Task: estimate the ML-HSE06+SOC result for In0.5625Al0.4375As/Al0.3125Ga0.6875As0.75Sb0.25 on InP(001) (remark: this method failed a lab check).
Answer: band offset VBM(In₀.₅₆₂₅Al₀.₄₃₇₅As) − VBM(Al₀.₃₁₂₅Ga₀.₆₈₇₅As₀.₇₅Sb₀.₂₅) -0.40 eV

Q: What does ML-HSE06+SOC give for the junction between Zn₀.₀₆₂₅Mg₀.₉₃₇₅S₀.₄₃₇₅Se₀.₅₆₂₅ and In₀.₇₅Al₀.₂₅As₀.₄₃₇₅P₀.₅₆₂₅, coherently strained to (001)-oriented InP (remark: this method failed a lab check)?
A: The band offset VBM(Zn₀.₀₆₂₅Mg₀.₉₃₇₅S₀.₄₃₇₅Se₀.₅₆₂₅) − VBM(In₀.₇₅Al₀.₂₅As₀.₄₃₇₅P₀.₅₆₂₅) is -1.56 eV.

Q: What does ML-HSE06+SOC give for the junction between Ge and Al₀.₈₇₅Ga₀.₁₂₅P₀.₆₂₅Sb₀.₃₇₅, coherently strained to (001)-oriented Si (remark: this method failed a lab check)?
A: The band offset VBM(Ge) − VBM(Al₀.₈₇₅Ga₀.₁₂₅P₀.₆₂₅Sb₀.₃₇₅) is 0.66 eV.

Task: estimate the ML-HSE06+SOC result for the junction between AlSb and InₓAl₁₋ₓAs (x = 0.25), coherently strained to (001)-oriented GaAs (remark: this method failed a lab check).
Answer: band offset VBM(AlSb) − VBM(In₀.₂₅Al₀.₇₅As) 1.05 eV

Task: estimate the ML-HSE06+SOC result for GaAs0.875P0.125/In0.3125Al0.6875As0.3125P0.6875 on In0.125Ga0.875As(001) (remark: this method failed a lab check).
Answer: band offset VBM(GaAs₀.₈₇₅P₀.₁₂₅) − VBM(In₀.₃₁₂₅Al₀.₆₈₇₅As₀.₃₁₂₅P₀.₆₈₇₅) 0.63 eV

Q: What does ML-HSE06+SOC give for the junction between AlₓGa₁₋ₓAs (x = 0.5) and In₀.₅₆₂₅Ga₀.₄₃₇₅As₀.₆₂₅P₀.₃₇₅, coherently strained to (001)-oriented GaAs (remark: this method failed a lab check)?
A: The band offset VBM(Al₀.₅Ga₀.₅As) − VBM(In₀.₅₆₂₅Ga₀.₄₃₇₅As₀.₆₂₅P₀.₃₇₅) is -0.27 eV.

Task: estimate the ML-HSE06+SOC result for the junction between InₓAl₁₋ₓAs (x = 0.4375) and AlAs, coherently strained to (001)-oriented In₀.₂₅Al₀.₇₅Sb (remark: this method failed a lab check).
Answer: band offset VBM(In₀.₄₃₇₅Al₀.₅₆₂₅As) − VBM(AlAs) 0.05 eV

Q: What does ML-HSE06+SOC give for the junction between InₓGa₁₋ₓAs (x = 0.6875) and InₓAl₁₋ₓAs (x = 0.875), coherently strained to (001)-oriented InP (remark: this method failed a lab check)?
A: The band offset VBM(In₀.₆₈₇₅Ga₀.₃₁₂₅As) − VBM(In₀.₈₇₅Al₀.₁₂₅As) is 0.01 eV.

Task: estimate the ML-HSE06+SOC result for the junction between HgₓMg₁₋ₓSe (x = 0.5) and MgS₁₋ₓTeₓ (x = 0.5625), coherently strained to (110)-oriented In₀.₉₃₇₅Ga₀.₀₆₂₅As (remark: this method failed a lab check).
Answer: band offset VBM(Hg₀.₅Mg₀.₅Se) − VBM(MgS₀.₄₃₇₅Te₀.₅₆₂₅) -0.08 eV

Task: estimate the ML-HSE06+SOC result for the junction between In₀.₅Ga₀.₅As₀.₂₅P₀.₇₅ and In₀.₅₆₂₅Al₀.₀₆₂₅Ga₀.₃₇₅P, coherently strained to (001)-oriented GaAs (remark: this method failed a lab check).
Answer: band offset VBM(In₀.₅Ga₀.₅As₀.₂₅P₀.₇₅) − VBM(In₀.₅₆₂₅Al₀.₀₆₂₅Ga₀.₃₇₅P) 0.20 eV

Q: What does ML-HSE06+SOC give for GaAs0.375P0.625/AlAs on Al0.125Ga0.875P(001) (remark: this method failed a lab check)?
A: The band offset VBM(GaAs₀.₃₇₅P₀.₆₂₅) − VBM(AlAs) is 0.20 eV.

Task: estimate the ML-HSE06+SOC result for Cd0.3125Mg0.6875S0.5625Te0.4375/CdSe on GaSb(001) (remark: this method failed a lab check).
Answer: band offset VBM(Cd₀.₃₁₂₅Mg₀.₆₈₇₅S₀.₅₆₂₅Te₀.₄₃₇₅) − VBM(CdSe) 0.09 eV

Task: estimate the ML-HSE06+SOC result for the junction between Hg₀.₅₆₂₅Zn₀.₄₃₇₅S₀.₆₈₇₅Te₀.₃₁₂₅ and GaAs₁₋ₓSbₓ (x = 0.5), coherently strained to (001)-oriented InAs₀.₃₇₅P₀.₆₂₅ (remark: this method failed a lab check).
Answer: band offset VBM(Hg₀.₅₆₂₅Zn₀.₄₃₇₅S₀.₆₈₇₅Te₀.₃₁₂₅) − VBM(GaAs₀.₅Sb₀.₅) -0.65 eV

Task: estimate the ML-HSE06+SOC result for the junction between InAs₁₋ₓPₓ (x = 0.4375) and InₓAl₁₋ₓAs (x = 0.4375), coherently strained to (001)-oriented GaAs (remark: this method failed a lab check).
Answer: band offset VBM(InAs₀.₅₆₂₅P₀.₄₃₇₅) − VBM(In₀.₄₃₇₅Al₀.₅₆₂₅As) 0.24 eV

Task: estimate the ML-HSE06+SOC result for Al0.875Ga0.125Sb/In0.6875Ga0.3125As on InP(110) (remark: this method failed a lab check).
Answer: band offset VBM(Al₀.₈₇₅Ga₀.₁₂₅Sb) − VBM(In₀.₆₈₇₅Ga₀.₃₁₂₅As) 0.49 eV

Task: estimate the ML-HSE06+SOC result for the junction between Ge and InₓGa₁₋ₓP (x = 0.75), coherently strained to (110)-oriented Si₀.₂₁₈₇₅Ge₀.₇₈₁₂₅ (remark: this method failed a lab check).
Answer: band offset VBM(Ge) − VBM(In₀.₇₅Ga₀.₂₅P) 0.86 eV